Estimated by a model fitted to DFT

- monoclinic HfO2 in P21/c, Ta on Hf's site next to W on Hf's site: estimated HSE06 (remark: shallow levels aren't counted) +1/0 transition level relative to the CBM (downward) 1.19 eV
- hexagonal lanthanum(III) oxide in P3̄m1, #164, complex of a vanadium interstitial defect and zirconium at the lanthanum position: ML-estimated HSE06 binding energy (positive if they attract) (between neutral defects) 0.95 eV
- 4H-SiC in P63mc, In_Si-O_C pair: estimated HSE06 stabilization energy of the pair in In_Si(-1) + O_C(+2) → In_Si–O_C(+1) 2.05 eV
- HfZrO4 in Pc, substitutional Re on the Hf site and one H atom in an interstitial position on neighbouring sites, an ordered alloy: ML-predicted HSE06 (remark: shallow levels aren't counted) ε(0/-1) − E_V 3.96 eV
- β-Ga2O3, Ti at a site normally held by Ga as a nearest neighbour of the Li_i defect: ML-estimated HSE06 binding energy associated with Ti_Ga(+1) + Li_i(+1) → Ti_Ga–Li_i(+2) -0.38 eV
- Si-I, oxygen interstitial beside a manganese interstitial: estimated HSE06 (remark: shallow levels aren't counted) +2/+1 ionization level above the VBM 0.2 eV
- cubic Y2O3, complex of F at an O site and Sr on the Y site: ML-predicted HSE06 (remark: shallow levels aren't counted) transition level above valence band (+1/0) 0.32 eV
- Si2N2O in Cmc21, Cd-on-Si substitution next to one Se atom in place of a host N atom: estimated HSE06 energy lowering upon pairing, Cd_Si(-2) + Se_N(-1) → Cd_Si–Se_N(-3) -0.49 eV
- diamond, substitutional S on the C site immediately neighbouring the K interstitial: surrogate HSE06 binding energy (positive if they attract) (Fermi level at the conduction band's bottom) 2.9 eV
- zinc-blende BAs, Ga on the As site next to interstitial B: ML-HSE06 binding energy for E_F pinned at the valence band's top 1.53 eV
- rhombohedral LaAlO3, Ba on La's site next to a vacancy of La: surrogate HSE06 energy gain upon Ba_La(-1) + v_La(0) → Ba_La–v_La(-1) 0.66 eV
- wurtzite BeO, Mg on Be's site next to interstitial Li: estimated HSE06 (remark: shallow levels aren't counted) transition level above valence band (+1/-1) 7.54 eV
- tetragonal rutile SnO2, Mg on Sn's site next to interstitial Cu: ML-estimated HSE06 (remark: shallow levels aren't counted) position of the +2/+1 level above the VBM 0.01 eV
- sapphire (Al2O3), Ba on Al's site next to Mg on Al's site: ML-estimated HSE06 binding energy in the neutral charge state 1.36 eV
- 2H-MoS2 in P63/mmc, nearest-neighbour pair of C at an interstitial site and one Be atom in place of a host Mo atom: surrogate HSE06 equilibrium binding energy at the valence band's top 2.77 eV
- w-AlN, La replacing an Al atom beside substitutional Ag on the Al sublattice: ML-HSE06 binding energy (positive if they attract) (Ag_Al(-2) + La_Al(0) → Ag_Al–La_Al(-2)) 0.17 eV
- wurtzite GaN, complex of a Mg atom occupying a Ga site and Ti on the Ga site: ML-HSE06 complex binding energy for total charge 0 0.6 eV
- rutile GeO2 in P42/mnm, As_O-Hf_Ge pair: ML-estimated HSE06 (remark: shallow levels aren't counted) +3/+1 level, VBM-referenced 1.31 eV
- rutile TiO2, Zn_Ti–V_Ti pair [-4]: ML-r2SCAN migration barrier 1.72 eV
- GaSb in F-43m, -1 state of interstitial Re, zinc-blende: estimated HSE06 migration barrier 1.05 eV
- zinc-blende CdTe, I_i carrying total charge +1: ML-predicted HSE06 kinetic barrier to long-range diffusion 0.72 eV
- wurtzite ZnO, complex of Ti at a site normally held by Zn and a single Mg atom replacing Zn at nearest-neighbour separation: ML-estimated HSE06 binding energy (positive if they attract) (between neutral defects) -0.01 eV
- 3C-GaP, Y_Ga substitution beside iodine replacing a phosphorus atom: surrogate HSE06 binding energy (positive if they attract) (I_P(+2) + Y_Ga(0) → I_P–Y_Ga(+2)) 0.14 eV
- h-BN in P63/mmc, Zn-on-B substitution adjacent to the Y-on-B substitution: ML-estimated HSE06 binding energy for Y_B(0) + Zn_B(0) → Y_B–Zn_B(0) 0.97 eV
- zinc-blende InP, complex of Re on the In sublattice and substitutional O on the P site at nearest-neighbour separation: estimated HSE06 binding energy with the Fermi level at mid-gap 0.2 eV
- tetragonal SrTiO3 in I4/mcm, complex of a single Be atom replacing Sr and the V_Ti defect at nearest-neighbour separation: ML-estimated HSE06 binding energy when E_F lies at the conduction band's bottom 0.33 eV
- TiSi2 in Fddd, O on interstitial sites, C54: estimated r2SCAN migration barrier 1.05 eV
- MgO in Fm-3m, I migration by the vacancy mechanism, rock-salt, on O's site, paired with a vacancy of O, charge -1: ML-estimated r2SCAN diffusion barrier 5.04 eV
- zircon, ZrSiO4, Ti_Zr-W_Si complex: ML-HSE06 binding energy with the Fermi level at mid-gap 0.28 eV
- β-Si3N4 in P63/m, interstitial N paired with O at a site normally held by N at nearest-neighbour distance: ML-HSE06 (remark: shallow levels aren't counted) position of the 0/-1 level above the VBM 2.96 eV
- fluorite CeO2, complex of Ni on the Ce sublattice and an interstitial H atom at nearest-neighbour separation: ML-predicted HSE06 (remark: shallow levels aren't counted) transition level for -1/-2 relative to the VBM 3.33 eV
- germanium, interstitial Li atom in the first coordination shell of the Li interstitial: estimated HSE06 (remark: shallow levels aren't counted) (+2/0) level measured from the valence band maximum 0.63 eV